Estimated by a model fitted to DFT

At the ML-estimated HSE06 level, the nearest-neighbour configuration of Re occupying one B site and a single F atom replacing As in cubic BAs (F-43m) (remark: shallow levels aren't counted) shows a transition level above valence band (-1/-2) of 1.73 eV.
According to ML-estimated HSE06, a N_O substitution next to a missing Zr atom in monoclinic ZrO2 (remark: shallow levels aren't counted) has a ε(0/-2) referenced to the valence band edge of 2.83 eV.
At the estimated HSE06 level, Lu on Al's site next to Si on Al's site in wurtzite AlN shows a neutral complex dissociation energy of 0.47 eV.
At the ML-predicted HSE06 level, the P-on-Si substitution with Cd at a site normally held by Si as its nearest neighbour in zinc-blende SiGe (an ordered alloy) (remark: shallow levels aren't counted) shows a ε(0/-1) referenced to the valence band edge of 0.28 eV.
At the ML-estimated HSE06 level, substitutional P on the In sublattice beside a Ga atom occupying a P site in cubic InP (F-43m) shows a binding energy (attraction positive) for Ga_P(-1) + P_In(+2) → Ga_P–P_In(+1) of 1.73 eV.
At the surrogate HSE06 level, a complex of a Te atom occupying a Ge site and substitutional Te on the Ge sublattice in diamond-cubic Ge shows a binding energy for all-neutral constituents of -0.13 eV.
According to ML-predicted HSE06, S on the As sublattice with F substituting for As as its nearest neighbour in In0.5Ga0.5As, with In and Ga in alternate (001) planes (the real alloy is mostly random) has a binding energy evaluated at the valence band's top of -0.33 eV.
At the ML-predicted HSE06 level, the P_Mo-Si_Mo complex in bulk 2H-MoS2 (remark: shallow levels aren't counted) shows a 0/-1 charge-state transition energy above the VBM of 0.24 eV.
According to ML-HSE06, a complex of a single Cd atom replacing Hf and one Mg atom in place of a host Hf atom at nearest-neighbour separation in monoclinic HfO2 (P21/c) (remark: shallow levels aren't counted) has a position of the +1/0 level above the VBM of 0.49 eV.
At the ML-estimated r2SCAN level, Re on Ga moving with a neighbouring V_Ga in the +1 charge state in GaAs (F-43m) (zinc-blende) shows a rate-limiting migration barrier of 2.39 eV.
According to ML-HSE06, N at a site normally held by C and the Li_i defect side by side in 4H-SiC has a binding energy for N_C(+1) + Li_i(-1) → N_C–Li_i(0) of 1.18 eV.
According to estimated HSE06, one H atom in an interstitial position and one C atom in place of a host O atom on neighbouring sites in wurtzite ZnO has a binding energy with the Fermi level at the valence band's top of -1.18 eV.